Surrogate-model predictions

an anti-ThCr2Si2-type Gd2BiO2(001)/hexagonal LiPd(10-10) junction was studied in surrogate r²SCAN+rVV10, where its work of interfacial separation equals 2.6 J m⁻².
Within surrogate r²SCAN+rVV10, a hexagonal Hf(0001)/hexagonal La10Si8O3(10-10) junction is found to have a work of interfacial separation of 2.7 J m⁻².
a hexagonal Hf5Al3N(0001)/tetragonal Fe2B(101) junction was studied in surrogate r²SCAN+rVV10, where its work of interfacial separation equals 4 J m⁻².
Pt(001) on top of rock salt-structured NaF(110) was studied in surrogate r²SCAN+rVV10 (remark: this method failed a lab check: a work of adhesion's change between two substrates), where its work of separation (WoS) equals 0.7 J m⁻².